compound	symmetry	method	remark	dE_g/dP [meV/GPa]
strontium metaphosphate	P-31m	ML-r2SCAN	-	62
RbAcO2	I41/amd	ML-r2SCAN	-	68
Sc2PdP2O7	Imma	ML-r2SCAN	-	-1
C5H8TlNO4	P1	ML-r2SCAN+rVV10	-	-6
PrSiGaO5	P31	ML-r2SCAN+U	4f levels left out	36
CrLaF6	P-1	ML-r2SCAN+U	-	15
Mg3Bi2O8	R-3m	ML-r2SCAN	-	17
Ni5Mo12O4F15	P-1	ML-r2SCAN+U	-	-1
RuPSe3	C2/m	ML-r2SCAN+rVV10	-	-39
V5Cr3Te3W2O29	P21	ML-r2SCAN+U	-	-19
C18H18Br2O10	P-1	ML-r2SCAN+rVV10	-	-118
Sr3MnSn2O9	P-3m1	ML-r2SCAN+U	-	53
K3SbSe3	P213	ML-r2SCAN+rVV10	-	-5
Mg2Sb2O7	Fd-3m	ML-r2SCAN	-	55
Cs6K2TeSe3	Aem2	ML-r2SCAN+rVV10	-	143